Surrogate-model predictions

## Fddd TiSi2(111) on Fm-3m VN(100)
ML-predicted r²SCAN+rVV10 results
work of interfacial separation: 1.26 J m⁻²

## Ag2SeO4(001)/LuNbO4(110) interface
ML-predicted r²SCAN+rVV10 results
work of interfacial separation: 0.9 J m⁻²

## P-3m1 Ta2C(0001) on Cmcm YGe3(001)
ML-predicted r²SCAN+rVV10 results
work of interfacial separation: 3.63 J m⁻²

## Pd(100)/LaPb3(100) interface
ML-predicted r²SCAN+rVV10 results
work of interfacial separation: 3.29 J m⁻²

## Mn2Au(001)/YAg(100) interface
ML-predicted r²SCAN+rVV10 results
work of interfacial separation: 2.87 J m⁻²

## P63/mmc C(0001) on R-3c NaNO3(0001)
ML-predicted r²SCAN+rVV10 results
remark: this method failed a lab check: work of separation
work of interfacial separation: 0.22 J m⁻²

## WSi2(110)/RhTe(10-11) interface
ML-predicted r²SCAN+rVV10 results
work of interfacial separation: 3.02 J m⁻²

## P-3m1 TiSe2(0001) on I-42d CuAlSe2(101)
ML-predicted r²SCAN+rVV10 results
remark: this method failed a lab check: work of separation
work of interfacial separation: 0.27 J m⁻²

## Si2N2O(110)/Ca2Si(001) interface
ML-predicted r²SCAN+rVV10 results
work of interfacial separation: 2.14 J m⁻²

## Fm-3m Rh2P(100) on Fm-3m TaC(100)
ML-predicted r²SCAN+rVV10 results
work of interfacial separation: 3.76 J m⁻²

## CaWO4(101)/LiO(0001) interface
ML-predicted r²SCAN+rVV10 results
work of interfacial separation: 1.16 J m⁻²

## Pbcn FeAl3Si2(110) on I-4 Ni3P(101)
ML-predicted r²SCAN+rVV10 results
work of interfacial separation: 3.53 J m⁻²

## BaF2(110)/CsAu(110) interface
ML-predicted r²SCAN+rVV10 results
work of interfacial separation: 0.66 J m⁻²

## Cd(0001)/W2B(101)
ML-predicted r²SCAN+rVV10 results
remark: this method has passed no lab check, and failed one on pairs that react
work of separation (WoS): 2.45 J m⁻²

## Zr(0001)/corundum-structured Al2O3(0001)
ML-predicted r²SCAN+rVV10 results
remark: this method failed a lab check: a work of adhesion's change between two substrates
work of separation (WoS): 1.95 J m⁻²

## LiGa(100)/KNO3(11-20) interface
ML-predicted r²SCAN+rVV10 results
remark: this method failed a lab check: work of separation
work of interfacial separation: 1 J m⁻²

## P4/mmm TiAlN2(001) [rock salt (100)] on Cmme Pb2OClF(010)
ML-predicted r²SCAN+rVV10 results
remark: this method failed a lab check: work of separation
work of interfacial separation: 0.74 J m⁻²

## ScPd3(111)/As(0001) interface
ML-predicted r²SCAN+rVV10 results
work of interfacial separation: 1.68 J m⁻²

## LiI(100)/Sc2O2S(0001) interface
ML-predicted r²SCAN+rVV10 results
work of interfacial separation: 0.33 J m⁻²

## NdCd(111)/ZrRh3(111) interface
ML-predicted r²SCAN+rVV10 results
work of interfacial separation: 3.57 J m⁻²

## YB12(111)/TcP3(100) interface
ML-predicted r²SCAN+rVV10 results
remark: this method failed a lab check: work of separation
work of interfacial separation: 2.74 J m⁻²

## YPt3(100)/BiOF(001) interface
ML-predicted r²SCAN+rVV10 results
remark: this method failed a lab check: work of separation
work of interfacial separation: 1.07 J m⁻²

## MgCu2(111)/PbF2(111) interface
ML-predicted r²SCAN+rVV10 results
remark: this method failed a lab check: work of separation
work of interfacial separation: 1.03 J m⁻²

## CuZn(110)/WO2(111)
ML-predicted r²SCAN+rVV10 results
remark: this method has passed no lab check, and failed one on pairs that react
work of separation (WoS): 1.49 J m⁻²

## P42/mnm IrO2(110) on F-43m CdTe(100)
ML-predicted r²SCAN+rVV10 results
remark: this method failed a lab check: work of separation
work of interfacial separation: 1.34 J m⁻²

## NiGe(001)/NiO(100) interface
ML-predicted r²SCAN+rVV10 results
remark: this method failed a lab check: work of separation
work of interfacial separation: 1.07 J m⁻²

## Ta2N(0001)/In4Te3(010) interface
ML-predicted r²SCAN+rVV10 results
remark: this method failed a lab check: work of separation
work of interfacial separation: 2.24 J m⁻²

## ScGe2(021)/Sc5Si3(10-10) interface
ML-predicted r²SCAN+rVV10 results
work of interfacial separation: 2.71 J m⁻²

## CaHBr(001)/CuInSe2(101) interface
ML-predicted r²SCAN+rVV10 results
work of interfacial separation: 0.16 J m⁻²

## Li(110)/RhSi(110)
ML-predicted r²SCAN+rVV10 results
remark: this method has passed no lab check, and failed one on pairs that react
work of separation (WoS): 2.43 J m⁻²

## Fd-3m MgCu2(111) on P-3m1 Ta2C(0001)
ML-predicted r²SCAN+rVV10 results
work of interfacial separation: 4.18 J m⁻²

## Ir2Si(010)/YPtSb(110) interface
ML-predicted r²SCAN+rVV10 results
remark: this method failed a lab check: work of separation
work of interfacial separation: 2.9 J m⁻²